These calculated values have been blurred a little, so none is exact.

The approximate r2SCAN meta-GGA data give the unrelaxed work of adhesion for a crystalline Os/a-HfSiO4 gate stack, interfacial oxygen 7 nm⁻² (remark: a learned potential made the glass) as 0.03 J m⁻².
If approximate HSE06 hybrid DFT is used for Fe replacing Al or Ga at the interface of Al0.5Ga0.5As grown on GaAs(001) (at a coverage of 1.56 × 10¹⁴ atoms cm⁻²), the resulting change in band lineup (Al0.5Ga0.5As minus GaAs) is 0.04 eV.
System: the arsenic–fluorine complex (As_Ge–F_O) in argutite (GeO2); functional: approximate HSE06 hybrid DFT; association energy for neutral pair from neutral constituents (positive = bound): about 2.2 eV.
Approximate r2SCAN meta-GGA predicts the metastable charge-state transition level (0/-) referenced to the VBM for the tin–hydrogen complex (Sn_Si–H_i) in diamond cubic Si (No. 227) to be about 0.54 eV.
